Machine-learning estimates, not calculations

Crystal & Space group & Case & Functional & Result \\
\hline
monoclinic HfO2 & - & fluorine atom occupying an oxygen site paired with an extra, interstitial chromium atom & ML-estimated HSE06 & binding energy evaluated at mid-gap -0.17 eV \\
α-Al2O3 & R-3c & Be at an Al site next to the Al vacancy & ML-HSE06 & binding energy (positive if they attract) (Be_Al(0) + v_Al(0) → Be_Al–v_Al(0)) 1.04 eV \\
rutile SnO2 & - & nearest-neighbor pair of Ta in place of one Sn atom and Sc on the Sn site & surrogate HSE06 & binding energy for Sc_Sn(-1) + Ta_Sn(+1) → Sc_Sn–Ta_Sn(0) 0.74 eV \\
β-Si3N4 & - & iron atom occupying a silicon site next to a Zr_Si substitution & surrogate HSE06 & binding energy (positive if they attract) (Fe_Si(-1) + Zr_Si(0) → Fe_Si–Zr_Si(-1)) 0.2 eV \\
bixbyite Sc2O3 & - & Li at a site normally held by Sc immediately neighbouring W occupying one Sc site & ML-predicted HSE06 & binding energy of the -3 complex -0.27 eV \\
α-quartz SiO2 & - & vacancy on the silicon site beside beryllium substituting for silicon & estimated HSE06 & binding energy (positive if they attract) (between neutral defects) 2.36 eV \\
ZrSiO4 & I41/amd & nearest-neighbor pair of a C interstitial and a Re_Zr substitution & ML-HSE06 & binding energy (positive if they attract) (Re_Zr(+2) + C_i(+1) → Re_Zr–C_i(+3)) 0.13 eV \\
4H-SiC & P63mc & Ge_Si substitutional defect and Li at an interstitial site on neighbouring sites & surrogate HSE06 & binding energy (positive if they attract) (Ge_Si(0) + Li_i(+1) → Ge_Si–Li_i(+1)) 0.12 eV \\